None of the values below was calculated or measured; each is a machine-learned estimate of what the named method would yield. Some random noise has been added.

The short answer is that the estimated r2SCAN solute segregation energy (energy with the dopant at its preferred interface site less that with it in the semiconductor) for amorphous Zr0.8Sc0.2O1.9 on Ge(001) with P on a host lattice site at the interface (remark: an idealized interface; a learned potential made the glass) is -1.3 eV.
The dopant segregation energy that estimated r2SCAN assigns to the PtGe (MnP type)/Si(001) heterointerface hosting an interstitial O atom (remark: an idealized interface) is about -0.4 eV.
The value we adopt for the estimated r2SCAN segregation energy (best interface site versus semiconductor bulk, negative values favour pile-up) of N at a site normally held by Si at the buried interface of ScB2-covered Si(001) (remark: an idealized interface) is about -3.03 eV.
Going by estimated r2SCAN, the segregation energy (minimum dopant energy over interface sites minus its energy within the semiconductor) for As at a site normally held by Si at the junction of ScPd2Ga and Si(001) (remark: an idealized interface) should be about -0.6 eV.
The value we adopt for the estimated r2SCAN energy of segregation (dopant at the optimal interface site minus dopant in the semiconductor) of the amorphous Ga0.7La0.3O1.5/Si(001) interface with a single Ag interstitial (remark: an idealized interface; a learned potential made the glass) is -1.0 eV.
For a system consisting of substitutional N on the Si site sitting between the Ir film and the Si(111) surface (remark: an idealized interface), the estimated r2SCAN bulk-to-interface transfer energy (dopant energy at the best interface site minus that in the semiconductor) is -2.07 eV.
Modelling an interstitial O atom sitting between the Sc film and the Si(001) surface (remark: an idealized interface) with estimated r2SCAN, one finds that the dopant segregation energy (best interface site relative to the semiconductor interior, negative if the interface is preferred) is about -3.4 eV.
For a substitutional Bi atom located at the SiGe(001)/V boundary (remark: an idealized interface), the estimated r2SCAN segregation energy is -1.7 eV.
